compound  symmetry  method  energy of the lowest-lying plasmon [eV]
tetragonal BaAuInSn2  I4mm  ML-r2SCAN  10.9
orthorhombic Ba3Mg3Zn2  Cmcm  ML-r2SCAN  8.7
LaNiRuGa2  P4/nmm  ML-r2SCAN  13.7
YNi2RhGa4  R-3m  ML-r2SCAN  15.4